Machine-learning estimates, not calculations

ML-estimated HSE06 gives a single N interstitial and the Al-on-In substitution on neighbouring sites in bixbyite In2O3 (space group Ia-3) a binding energy for Al_In(0) + N_i(0) → Al_In–N_i(0) of 0.55 eV. estimated HSE06 predicts that an O_i interstitial beside bismuth replacing a germanium atom in diamond-cubic Ge (space group Fd-3m) has a binding energy in the neutral charge state of 0.01 eV. ML-estimated HSE06 predicts that a nearest-neighbor pair of a Li interstitial and a B atom occupying a Si site in zinc-blende SiGe (an ordered alloy) has a binding energy in the neutral charge state of 1.46 eV. ML-estimated HSE06 gives the first-neighbour pair formed by one Zr atom in place of a host Zn atom and the Hf-on-Zn substitution in wurtzite ZnO a binding energy (positive if they attract) (Hf_Zn(+2) + Zr_Zn(+2) + e⁻ → Hf_Zn–Zr_Zn(+3)) of -1.19 eV. ML-HSE06 predicts that a nearest-neighbor pair of Ti substituting for Hf and Be in place of one Hf atom in monoclinic HfO2 has a fixed-charge binding energy (q = -3) of -0.2 eV. ML-estimated HSE06 gives a complex of Mg substituting for Si and S in place of one O atom in HfSiO4 (space group I41/amd) an association energy for Mg_Si(-2) + S_O(+2) → Mg_Si–S_O(0) of 3.02 eV. estimated HSE06 gives C on Si's site next to In on C's site in 4H-SiC (space group P63mc) a binding energy for C_Si(0) + In_C(-1) → C_Si–In_C(-1) of 1.74 eV. ML-predicted HSE06 predicts that a complex of a copper interstitial and an oxygen atom at an interstitial site in β-Ga2O3 has a binding energy of the complex formed via Cu_i(+2) + O_i(+1) → Cu_i–O_i(+3) of -0.54 eV. ML-HSE06 predicts that an extra, interstitial N atom beside C substituting for N in wurtzite GaN (space group P63mc) has a binding energy at E_F = mid-gap of 1.38 eV. ML-HSE06 gives the Lu_Sn-Sn_O pair in rutile SnO2 a complex binding energy for total charge +3 of 2.66 eV. ML-estimated HSE06 predicts that Fe on Ga's site next to interstitial F in zinc-blende GaSb has a binding energy (positive if they attract) (Fe_Ga(-1) + F_i(-1) → Fe_Ga–F_i(-2)) of -0.17 eV. ML-estimated HSE06 predicts that a nearest-neighbor pair of Si replacing a Ga atom and Se substituting for P in zinc-blende GaP (space group F-43m) has a binding energy for all-neutral constituents of -0.17 eV. ML-HSE06 predicts that substitutional Fe on the Al sublattice next to Ti at an Al site in α-Al2O3 has a binding energy (positive if they attract) (Fe_Al(0) + Ti_Al(0) → Fe_Al–Ti_Al(0)) of 0.62 eV. surrogate HSE06 gives one K atom in place of a host Si atom with the Mn_i defect as its nearest neighbour in β-Si3N4 (space group P63/m) a binding energy for E_F pinned at mid-gap of 2.86 eV. ML-HSE06 gives an extra N atom between lattice sites adjacent to a single Ge atom replacing Zn in InGaZnO4 (space group P2/m) (an ordered alloy) a binding energy (positive if they attract) (between neutral defects) of 1.82 eV. ML-predicted HSE06 gives the nearest-neighbour pair of the Ti-on-In substitution and one Zr atom in place of a host Ga atom in In0.5Ga0.5As, with In and Ga in alternate (001) planes (the real alloy is mostly random) an energy lowering upon pairing, Ti_In(+1) + Zr_Ga(+1) → Ti_In–Zr_Ga(+2) of -0.22 eV. ML-HSE06 predicts that interstitial Be beside the Sn vacancy in alpha-SnO has a complex binding energy with E_F at the valence band's top of 2.52 eV. ML-estimated HSE06 predicts that the C_Te-In_Zn pair in zinc-blende ZnTe has an energy gain upon C_Te(-2) + In_Zn(+1) → C_Te–In_Zn(-1) of 0.96 eV. estimated HSE06 predicts that the nearest-neighbour configuration of Nb at a site normally held by Be and Se substituting for O in bromellite (BeO) has a pair binding energy (Nb_Be(+1) + Se_O(0) → Nb_Be–Se_O(+1)) of 0.93 eV. ML-HSE06 gives the nearest-neighbour pair of the O_As substitutional defect and the O-on-As substitution in zinc-blende GaAs (space group F-43m) a stabilization energy of the pair in O_As(+1) + O_As(+1) → O_As–O_As(+2) of 0.16 eV. ML-estimated HSE06 predicts that a Cu_i interstitial beside an extra, interstitial Cu atom in silicon has a complex binding energy with E_F at mid-gap of -0.19 eV. surrogate HSE06 predicts that the P vacancy next to an extra, interstitial C atom in zinc-blende InP has a E_B (neutral) of 2.19 eV. ML-estimated HSE06 gives a complex of Be substituting for Sc and a Se_O substitution in cubic Sc2O3 (space group Ia-3) a binding energy (positive if they attract) (between neutral defects) of 2.26 eV. ML-estimated HSE06 gives substitutional La on the Zr site next to P on the Hf sublattice in HfZrO4 (space group Pc) (an ordered alloy) a binding energy of the +2 complex of 0.77 eV.